{"formula": "Pt₄Co₃LaO₁₂", "sg": "Im-3", "case": "(100) surface, from the bulk band edges", "xc": "ML-r2SCAN+U", "IP [eV]": 5.16}
{"formula": "SnS", "sg": "P4/m", "case": "(130) surface, from the bulk band edges", "xc": "ML-r2SCAN+rVV10", "IP [eV]": 5.05}
{"formula": "Hf₃Rh₂O₉", "sg": "C2/c", "case": "(100) surface, from the bulk band edges", "xc": "ML-HSE06", "IP [eV]": 6.16}
{"formula": "InBa₂O₃F", "sg": "P4/nmm", "case": "(001) surface, from the bulk band edges", "xc": "ML-HSE06", "IP [eV]": 4.11}
{"formula": "C₁₈H₁₉NO₂", "sg": "P-1", "case": "(110) surface, from the bulk band edges", "xc": "ML-HSE06", "IP [eV]": 5.83}
{"formula": "SbSiSe₃", "sg": "R-3", "case": "(10-14) surface, from the bulk band edges", "xc": "ML-r2SCAN+rVV10", "IP [eV]": 5.04}
{"formula": "Sr3AuZrO6", "sg": "R-3c", "case": "(01-12) surface, from the bulk band edges", "xc": "ML-HSE06", "IP [eV]": 3.90}
{"formula": "MoCr₉Mn₆Ac₂O₂₈", "sg": "Im-3", "case": "(100) surface, from the bulk band edges", "xc": "ML-r2SCAN+U", "IP [eV]": 4.53}
{"formula": "Ba₃AsP₃", "sg": "Pnma", "case": "(100) surface, from the bulk band edges", "xc": "ML-r2SCAN+rVV10", "IP [eV]": 2.99}
{"formula": "ScSiO₃", "sg": "P-31m", "case": "(10-11) surface, from the bulk band edges", "xc": "ML-r2SCAN", "IP [eV]": 5.87}
{"formula": "Cd₃MgTe₄", "sg": "I-42m", "case": "(102) surface, from the bulk band edges", "xc": "ML-HSE06", "IP [eV]": 5.94}
{"formula": "CuScOTe", "sg": "P4/nmm", "case": "(102) surface, from the bulk band edges", "xc": "ML-HSE06", "IP [eV]": 4.48}
{"formula": "Ti₃Mg₂O₈", "sg": "P4₃32", "case": "(110) surface, from the bulk band edges", "xc": "ML-r2SCAN", "IP [eV]": 7.84}
{"formula": "Al₂FeF₉", "sg": "P-3m1", "case": "(20-21) surface, from the bulk band edges", "xc": "ML-r2SCAN+U", "IP [eV]": 11.35}
{"formula": "double perovskite Ca₂NaIO₆", "case": "(21-1) surface, from the bulk band edges", "xc": "ML-r2SCAN", "IP [eV]": 6.74}
{"formula": "FeO", "sg": "Fm-3m", "case": "(210) surface, from the bulk band edges", "xc": "ML-HSE06", "IP [eV]": 4.39}
{"formula": "HfCs₂At₆", "sg": "Fm-3m", "case": "(331) surface, from the bulk band edges", "xc": "ML-r2SCAN+rVV10", "IP [eV]": 5.56}
{"formula": "Cu₃As₂O₈", "sg": "P-1", "case": "(011) surface, from the bulk band edges", "xc": "ML-HSE06", "IP [eV]": 8.18}
{"formula": "Bi₂ZnSe₄", "sg": "Fd-3m", "case": "(110) surface, from the bulk band edges", "xc": "ML-HSE06", "IP [eV]": 5.58}
{"formula": "TiMg₃Sr₂S₇", "sg": "P2₁/m", "case": "(10-1) surface, from the bulk band edges", "xc": "ML-r2SCAN+rVV10", "IP [eV]": 5.15}
{"formula": "CaSnP₂O₈", "sg": "C2/c", "case": "(100) surface, from the bulk band edges", "xc": "ML-r2SCAN", "IP [eV]": 5.44}
{"formula": "CdBa₂O₃", "sg": "C2/c", "case": "(001) surface, from the bulk band edges", "xc": "ML-r2SCAN", "IP [eV]": 4.44}
{"formula": "Cu₂SiS₃", "sg": "P2₁/c", "case": "(010) surface, from the bulk band edges", "xc": "ML-r2SCAN", "IP [eV]": 5.28}
{"formula": "Nb₂CuNaS₄", "sg": "P2₁/m", "case": "(012) surface, from the bulk band edges", "xc": "ML-r2SCAN+rVV10", "IP [eV]": 4.26}